Estimates, from a fitted model

For each compound: ML-estimated band-gap energy [eV]; ML-estimated Debye temperature [K]; ML-estimated bulk modulus [GPa]
Ba0.9Ge0.1Se [Fm-3m, No. 225] | 2.7, 203, 40.9
Cd5Ga2Te8 | 1.5, 168, 35.1
I3 K1 Sr1 | 4.9, 125, 14.5
Cu2.94Zn0.06SO0.396 | 1.9, 228, 92
K3 Sb1 Se11 Ta2 | 1.5, 154, 18.8
Nd0.4Er0.6VO4 | 3.6, 403, 125
RbInSe3 | 2.0, 153, 18.2
Pb0.376Ti0.024Ca0.3Sr0.3MoO4 | 3.4, 316, 72
Tl2Se0.99S0.01 | 0.45, 101, 17.1
Ga0.8In0.2V4S8 | 0.28, 390, 107
CuFeGaO4 | 1.9, 506, 169
Cl9 Ga1 N3 P3 | 4.4, 181, 11.8
Si2O0.01Se0.99S3 | 3.0, 197, 13.9
Nd2C2N4O | 3.8, 364, 104
Ba2 F2 Hf4 O9 | 5.2, 383, 132
F3 Rb1 Sr1 | 10.3, 295, 42.7
ZrNi3H6Se2 | 1.5, 358, 74
Al0.23In0.0196Ga0.0004B0.75N | 5.6, 1083, 222
SnTe2Pb0.95Si0.05 | 0.13, 179, 39.4
Tl4BiO3Se7 | 1.2, 140, 27.1
Ba1.92Sr0.08V2O7 | 3.1, 292, 44.5
Al0.97Ga0.03N | 6.0, 941, 209
TbB2.75Y0.25O6 | 6.5, 592, 149
Ni1 O10 Te2 Tl6 | 2.4, 196, 56